Surrogate-model predictions for possibly hypothetical materials (not calculations)

Calculations on RuIr2Zn9 [R-3m, no. 166] with ML-DFT-r2SCAN yield an ε2 at 0.5 eV excluding the intraband (Drude) term of 59.